Estimated by a model fitted to DFT

Task: estimate the ML-DFT-HSE06 result for P migration by the interstitial mechanism in SiC (space group P63mc) (4H, charge +1).
Answer: migration barrier 1.76 eV

Q: What does ML-predicted DFT-r2SCAN give for nitrogen interstitial migration in corundum alumina (space group #167) (charge state -1)?
A: The migration barrier is 1.77 eV.